Learned estimates of DFT results for materials that may not exist

With ML-r2SCAN+rVV10, we obtain for the (310) ordered HgGe0.5Si0.5P2 surface (space group I-4, tetragonal) (from the bulk band edges) an ionization potential of 5.4 eV.
Calculations on the (010) GaBiZnO4 surface (space group Cmcm, orthorhombic) (from the bulk band edges) with ML-r2SCAN meta-GGA yield an ionization potential of 6.4 eV.
With ML-HSE06 hybrid DFT, we obtain for the (011) surface of MgBeGeSiN4 (space group Pc) (from the bulk band edges) an ionization potential of 6.5 eV.
With ML-HSE06 hybrid DFT, we obtain for the (001) Cu3RaO4 surface (space group Cmmm, orthorhombic) (from the bulk band edges) an ionization potential of 2.6 eV.
With ML-r2SCAN meta-GGA, we obtain for the (110) GaLaSiO5 surface (space group C2/c, monoclinic) (from the bulk band edges) an ionization potential of 7.1 eV.
Calculations on the (102) C20H20N4 surface (space group P-1, triclinic) (from the bulk band edges) with ML-r2SCAN meta-GGA yield an ionization potential of 5.4 eV.
With ML-HSE06 hybrid DFT, we obtain for the (110) ordered Hg0.5Zn0.5Se surface (space group I-42d, tetragonal) (from the bulk band edges) an ionization potential of 6.0 eV.
Calculations on the (112) VPr3O7 surface (space group Cmcm, orthorhombic) (from the bulk band edges) with ML-HSE06 hybrid DFT (remark: 4f levels left out) yield an ionization potential of 6.6 eV.
With ML-HSE06 hybrid DFT, we obtain for the (210) potassium sulfide surface (space group Fm-3m, cubic) (from the bulk band edges) an ionization potential of 4.1 eV.
Calculations on the (100) surface of CI2O7 (space group Fdd2) (from the bulk band edges) with ML-r2SCAN+U yield an ionization potential of 7.9 eV.
Calculations on the (010) surface of BaNb2O6 (space group C2/c) (from the bulk band edges) with ML-HSE06 hybrid DFT yield an ionization potential of 7.0 eV.
Calculations on the (100) surface of SrYAlS4 (space group P21/m) (from the bulk band edges) with ML-HSE06 hybrid DFT yield an ionization potential of 5.7 eV.
With ML-r2SCAN+rVV10, we obtain for the (01-1) Ge4O3S surface (space group P-1, triclinic) (from the bulk band edges) an ionization potential of 5.2 eV.
Calculations on the (110) surface of Mg4AlSbTe4 (space group I-4) (from the bulk band edges) with ML-r2SCAN+rVV10 yield an ionization potential of 5.7 eV.
Calculations on the (10-14) surface of NiSnO3 (space group R-3) (from the bulk band edges) with ML-r2SCAN+U yield an ionization potential of 7.5 eV.
Calculations on the (20-1) perrierite-type Ti5Sr4Si4O22 surface (space group C2/m, monoclinic) (from the bulk band edges) with ML-HSE06 hybrid DFT yield an ionization potential of 8.1 eV.
With ML-HSE06 hybrid DFT, we obtain for the (001) CaNpP2O8 surface (space group C2, monoclinic) (from the bulk band edges) an ionization potential of 7.5 eV.
Calculations on the (10-10) BiAg3Te3 surface (space group R-3, rhombohedral) (from the bulk band edges) with ML-HSE06 hybrid DFT yield an ionization potential of 5.2 eV.
With ML-HSE06 hybrid DFT, we obtain for the (001) MnCuLa2AsO2Te surface (space group P4/nmm, tetragonal) (from the bulk band edges) an ionization potential of 5.3 eV.
With ML-r2SCAN+rVV10, we obtain for the (111) Mg4KAs3 surface (space group P4/mmm, tetragonal) (from the bulk band edges) an ionization potential of 3.8 eV.
Calculations on the (011) surface of Y4In2O9 (space group P21/c) (from the bulk band edges) with ML-r2SCAN meta-GGA yield an ionization potential of 6.0 eV.
With ML-HSE06 hybrid DFT, we obtain for the (010) GaLaSSe2 surface (space group Pca21, orthorhombic) (from the bulk band edges) an ionization potential of 6.8 eV.
With ML-r2SCAN meta-GGA, we obtain for the (21-30) surface of Si2OS3 (space group P-31m) (from the bulk band edges) an ionization potential of 7.0 eV.
Calculations on the (10-10) barium platinate surface (space group P63/mmc, hexagonal) (from the bulk band edges) with ML-r2SCAN meta-GGA yield an ionization potential of 3.9 eV.